Machine-learning estimates, not calculations

1. ZnSe [F-43m], Ti migration by the interstitial mechanism, zinc-blende, charge +2: ML-estimated hybrid DFT (HSE06) migration barrier 1.29 eV
2. trisilicon tetranitride (Si3N4) [P63/m], Zn_{i} migration, β-phase, q = +2: ML-hybrid DFT (HSE06) migration barrier 0.06 eV
3. boron nitride (BN) [F-43m], Br_{i} migration, zinc-blende, q = +1: ML-estimated DFT (r2SCAN) migration barrier 2.85 eV
4. magnesia (MgO) [Fm-3m], Lu_{i} migration, rock-salt, q = +1: ML-predicted DFT (r2SCAN) migration barrier 1.66 eV